Values estimated by a neural network for possibly hypothetical materials (not simulated directly):

ML-r²SCAN+U run on MgVO3 [Pnma] (remark: without LO-TO splitting) finished: highest-frequency Γ mode without LO–TO splitting = 777 1/cm
ML-DFT-PBEsol run on NiBe2Al4 [Cmcm], (110) surface finished: work function φ = 4.31 eV